Machine-learning estimates

Calculations on Mg3Sn(PO4)6 (space group R3) with ML-r2SCAN+U yield a Young's modulus of 75 GPa.
Calculations on apatite-type Ba₅V₃O₁₂F with ML-DFT (r2SCAN) yield a predicted rate of change of the minimum vertical gap with the natural logarithm of volume of -0.90 eV.